Estimates for ideal, clean interfaces

crystal	theory	remark	interface separation energy [J m-2]
Pm3̄m VIr₃(110) with a Pm3̄m LaCd(111) overlayer	ML-r2SCAN+rVV10	-	3.8
Fm-3m Ag(111) on Pm-3m LuPd(100)	ML-r2SCAN+rVV10	-	2.6
P2₁3 PdGa(100) with a Pm3̄m HoHg(100) overlayer	ML-r2SCAN+rVV10	-	2.9
P3₁12 V₆C₅(0001) with a P6̄m2 WC(112̄0) overlayer	ML-r2SCAN+rVV10	-	5.3
P4bm Ba₂TiSi₂O₈(100) with a P3₁21 Se(101̄0) overlayer	ML-r2SCAN+rVV10	-	0.4
Pnma Sb₂S₃(100) with an I4/mmm TaNi₂(110) overlayer	ML-r2SCAN+rVV10	this method failed a lab check: work of separation	2.3
Fm3̄m PbTe(110) with a Fm3̄m AgCl(100) overlayer	ML-r2SCAN+rVV10	-	0.6
Im3̄m W(110) with an I4₁/amd MoB(001) overlayer	ML-r2SCAN+rVV10	-	6